Estimates for ideal, clean interfaces

| crystal | functional | work of separation [J/m^2] |
|---|---|---|
| Hf5Si3(0001)/HfTe2(0001) interface | ML-estimated r2SCAN+rVV10 | 1.57 |
| PdGe(111)/Ti3B4(001) interface | ML-estimated r2SCAN+rVV10 | 3.26 |